Re-doped Ni at 750 K by ML-DFT-r2SCAN => ΔG_seg (bulk → GB) -0.16 eV
Ge-doped Ni at 550 K by ML-DFT-r2SCAN => ΔG_seg (bulk → GB) -0.38 eV
H-doped Ag at 600 K by ML-DFT-r2SCAN => ΔG_seg (bulk → GB) 0.00 eV
Na-doped Mo at 700 K by ML-DFT-r2SCAN => ΔG_seg (bulk → GB) -1.13 eV
In-doped Ag at 500 K by ML-DFT-r2SCAN => ΔG_seg (bulk → GB) -0.13 eV
Ba in Ti at 600 K by ML-DFT-r2SCAN => ΔG_seg (bulk → GB) -0.61 eV
Mn-doped Al at 800 K by ML-DFT-r2SCAN => ΔG_seg (bulk → GB) -0.09 eV
Bi-doped Ag at 750 K by ML-DFT-r2SCAN => ΔG_seg (bulk → GB) -0.31 eV
C-doped Ni at 600 K by ML-DFT-r2SCAN => ΔG_seg (bulk → GB) -0.81 eV
Ca-doped Ir at 650 K by ML-DFT-r2SCAN => ΔG_seg (bulk → GB) -1.49 eV
Ru-doped Al at 550 K by ML-DFT-r2SCAN => ΔG_seg (bulk → GB) -0.48 eV
Br in Ti at 500 K by ML-DFT-r2SCAN => ΔG_seg (bulk → GB) -0.55 eV
N-doped Ni at 500 K by ML-DFT-r2SCAN => ΔG_seg (bulk → GB) -0.89 eV
Zn-doped Ni at 750 K by ML-DFT-r2SCAN => ΔG_seg (bulk → GB) -0.17 eV
Rh-doped Co at 600 K by ML-DFT-r2SCAN => ΔG_seg (bulk → GB) -0.23 eV
I-doped Ru at 750 K by ML-DFT-r2SCAN => ΔG_seg (bulk → GB) -1.42 eV